These calculated values have been blurred a little, so none is exact.

For C on Si's site next to O on C's site in 3C-SiC (F-43m), approximate HSE06 hybrid DFT gives the binding energy of the complex (neutral pair from neutral constituents, positive = bound) as about 2.1 eV.
[approximate r²SCAN+rVV10 with HSE06 band edges] The conduction band lineup (Cu2CdSnTe4 measured from GaN) for stannite Cu2CdSnTe4 (001)/cubic GaN (100) is about -0.1 eV.
The migration barrier for 3D diffusion for hydrogen hopping between interstitial positions in hcp Ti, according to approximate r2SCAN meta-GGA, is 0.73 eV.
Checked the approximate r2SCAN meta-GGA intergranular segregation free energy for Ti with Cd in solid solution (900 K) and got about -0.21 eV.
Property: binding energy of the complex (neutral pair from neutral constituents, positive = bound); system: the (Zn_i + Cu_Zn) complex in B4 ZnO; approximate HSE06 hybrid DFT value: 2.66 eV.
The activation energy for diffusion for Mn migration by the vacancy mechanism in Cu (Fm-3m, fcc, on Cu's site, paired with a vacancy of Cu), according to approximate r2SCAN meta-GGA, is about 1.62 eV.
The value we adopt for the approximate HSE06 hybrid DFT metastable (-/0) thermodynamic transition level below the conduction band edge of the (La_Hf + Al_Hf) complex in HfO2 (No. 29) (remark: the host may rearrange around Al_Hf–La_Hf(0)) is 4.21 eV.
In the case of interstitial H next to interstitial H in 2H-WSe2 (P63/mmc), the binding energy of the complex (Fermi energy at the valence band edge, positive = bound) from approximate HSE06 hybrid DFT is about -0.4 eV.
Applied to a Σ7(123) grain boundary in W with H in hole 2, approximate r²SCAN (VASP, on a learned potential's structure, cutoff ev: 450, mesh ang: 32, semicore: True) gives the average segregation energy per defect as about -1.01 eV.
For YGa6/N-terminated diamond (100) (remark: this method failed its lab check), approximate r²SCAN with HSE06 band edges gives the ΦBp as about 2.15 eV.
For a system consisting of the (C_i + Ge_Si) complex in 4H-SiC, the approximate HSE06 hybrid DFT binding energy of the complex (neutral pair from neutral constituents, positive = bound) is -0.58 eV.
Question: For a Σ7(123) grain boundary in Mo, second form, with C for its tight atom, what is the average segregation energy per defect in approximate r2SCAN meta-GGA? Answer: about -2.94 eV.
The value we adopt for the approximate r²SCAN+rVV10 with HSE06 band edges valence band lineup (KNdS2 measured from As2Se3) of rhombohedral KNdS2 (10-14)/monoclinic As2Se3 (010) (remark: 4f levels left out) is about -0.31 eV.
For the solute–vacancy binding energy Eb (Eb > 0 for attraction) for migration of the Cu_Nb–V_Nb pair in bcc Nb, the approximate r2SCAN meta-GGA value is about 0.45 eV.
For the (Zn_Ga + Li_Ga) complex in monoclinic Ga2O3, we find the approximate HSE06 hybrid DFT binding energy of the complex (neutral pair from neutral constituents, positive = bound) to be 1.3 eV.
